Machine-learning estimates, not calculations

θ-Al2O3 [C2/m], substitutional Sc on the Al sublattice beside substitutional As on the O sublattice
functional: ML-predicted HSE06
binding energy of the +2 complex: 0.38 eV

polar orthorhombic HfO2, nearest-neighbour configuration of the Al-on-Hf substitution and the Hf monovacancy
functional: ML-estimated HSE06
remark: shallow levels aren't counted
transition level above valence band (-2/-3): 1.96 eV